Machine-learning estimates, not calculations

With ML-predicted HSE06, we obtain for the nearest-neighbour pair of substitutional Na on the Ti site and Se on the O sublattice in rutile TiO2 a neutral-state association energy of 2.07 eV. Calculations on Sn on Al's site next to interstitial N in theta-Al2O3 [C2/m] with estimated HSE06 yield a binding energy associated with Sn_Al(+1) + N_i(0) → Sn_Al–N_i(+1) of 0.02 eV. Calculations on a Sr_Zn substitution paired with a V_O vacancy in wurtzite ZnO with surrogate HSE06 yield a binding energy of the complex formed via Sr_Zn(0) + v_O(0) → Sr_Zn–v_O(0) of 0.25 eV. Calculations on the In_Hf substitutional defect next to Ni at a site normally held by Hf in polar orthorhombic HfO2 with ML-predicted HSE06 yield a binding energy associated with In_Hf(-1) + Ni_Hf(-1) → In_Hf–Ni_Hf(-2) of 0.02 eV. Calculations on a Ti atom occupying a B site beside a Cl_N substitution in bulk hexagonal BN with surrogate HSE06 yield a binding energy of the 0 complex of 2.02 eV. With estimated HSE06, we obtain for substitutional Ca on the In site immediately neighbouring Y occupying one In site in bixbyite In2O3 [Ia-3] a E_B (neutral) of 0.09 eV. With ML-estimated HSE06, we obtain for Cr on the C sublattice directly beside B on the Si sublattice in 3C-SiC a binding energy (positive if they attract) (between neutral defects) of 3.16 eV. With ML-estimated HSE06, we obtain for substitutional Mg on the Zr sublattice paired with interstitial Co in monoclinic ZrO2 a E_B (neutral) of 5.53 eV. With estimated HSE06, we obtain for a complex of aluminum replacing a strontium atom and a W_Ti substitution in tetragonal SrTiO3 [I4/mcm] a binding energy (attraction positive) for Al_Sr(0) + W_Ti(0) → Al_Sr–W_Ti(0) of 0.05 eV. Calculations on a complex of a vacant O site and a H_i interstitial in α-quartz SiO2 with ML-predicted HSE06 yield a charge-neutral pair binding energy of 1.08 eV. With surrogate HSE06, we obtain for the Sr_Ga-Ga_i pair in wurtzite GaN a binding energy evaluated at mid-gap of 2.83 eV. Calculations on the H_i-Mn_i complex in rutile GeO2 with ML-estimated HSE06 yield a stabilization energy of the pair in H_i(+1) + Mn_i(+3) → H_i–Mn_i(+4) of -0.73 eV. Calculations on the first-neighbour pair formed by the Ta_Ga substitutional defect and the Be-on-Ga substitution in zinc-blende GaAs [F-43m] with estimated HSE06 yield a pair binding energy at total charge +1 of 0.52 eV. Calculations on Al on Si's site next to interstitial Cl in silicon with estimated HSE06 yield a fixed-charge binding energy (q = 0) of 1 eV. With ML-predicted HSE06, we obtain for Ta on the Zn sublattice with Ga at a site normally held by Zn as its nearest neighbour in InGaZnO4 [P2/m] (an ordered alloy) a binding energy (positive if they attract) (Ga_Zn(+1) + Ta_Zn(+3) → Ga_Zn–Ta_Zn(+4)) of -0.92 eV. With ML-HSE06, we obtain for C on Si's site next to S on Ge's site in SiGe, ordered as zinc blende (the real alloy is random) a defect-pair binding energy for C_Si(0) + S_Ge(+1) → C_Si–S_Ge(+1) of 0.56 eV.